Machine-learning estimates for possibly hypothetical materials (not simulated directly):

With an ML model of a dielectric-dependent hybrid with spin–orbit coupling, we obtain for β-AlIn0.25Ga0.75O3/β-Al0.5In0.5GaO3 on β-AlIn0.5Ga0.5O3(010) (remark: this method failed a lab check) a VBO (β-AlIn0.25Ga0.75O3 relative to β-Al0.5In0.5GaO3) of -0.3 eV.